# Output of a DFT surrogate for possibly hypothetical materials (not simulated directly)

* PbC2O6 in C2/m, monoclinic, Pb–C antisite pair, charge: 0: ML-DFT-r2SCAN ΔE for site exchange of a nearby atom pair 3.68 eV
* Pd, dilute limit of Sc doping: ML-DFT-r2SCAN solution energy relative to the elemental solute -3.69 eV
* Se44Si20Te36 glass: ML-r²SCAN with HSE06's shift (remark: a learned potential made the glass; this method failed a lab check) predicted Tauc bandgap Eg 1.14 eV
* ordered Ba0.5Ca0.5Al2Se4 in I-42m, tetragonal, at 300 kelvin: ML-DFT-r2SCAN isotopically pure lattice thermal conductivity 0.99 W/m-K
* bcc chromium (100) covered by rhombohedral AgScO2 (01-12): ML-r²SCAN+rVV10 (remark: this method failed a lab check) separation work 2.14 J m-2
* Rb3AsF6 in R3, rhombohedral, As_i center: ML-r²SCAN with HSE06 band edges (remark: further charges may be stable) (0/1+) charge transition level above the VBM 3.00 eV
* amorphous Al81La14Ge5 oxynitride with 30% N: ML-r²SCAN with HSE06's shift (remark: a learned potential made the glass; this method failed a lab check) predicted Tauc bandgap Eg 4.66 eV
* ScIr/silicon (110) metal-semiconductor junction, with segregated Zn: ML-r²SCAN with HSE06 band edges (remark: this method failed a lab check) electron Schottky barrier 0.38 eV
* ordered CuMo0.5W0.5AuCO6 in R3c, rhombohedral: ML-r²SCAN+rVV10 electron band mass 3.2 m_e
* bilayer MnO2S4: ML-r²SCAN+rVV10 (remark: this method failed a lab check) interfacial work of separation 0.295 J m-2
* UTl2Br6 in P-1, triclinic: ML-DFT-HSE06 predicted band gap 2.91 eV
* V2P4S13 in P-1, triclinic: ML-r²SCAN+rVV10 (remark: without LO-TO splitting) ω_max(Γ) 644 cm-1